Estimates for ideal, clean interfaces

surrogate r2SCAN+rVV10 predicts that fcc Cu (110)/ζ-Fe2N-type V₂C (010) has a work of interfacial separation of 3.45 J/m^2.
surrogate r2SCAN+rVV10 gives cubic PbTiO₃ (110)/ReO3-type ScF₃ (100) a work of interfacial separation of 1.42 J/m^2.